Surrogate-model predictions

formula	theory	remark	work per unit area to separate the interface into two free surfaces [J/m²]
Fm-3m LaH2(111) on R-3c Fe2O3(0001)	ML-estimated r²SCAN+rVV10	this method failed a lab check: work of separation	2.27
LiTl (110)/Pd3Sn (111) interface	ML-estimated r²SCAN+rVV10	-	2.02
CrO2 (101)/Mo2N (100) interface	ML-estimated r²SCAN+rVV10	-	2.78
I4/mcm Mo5Si3(110) on Im-3m Li(110)	ML-estimated r²SCAN+rVV10	-	2.32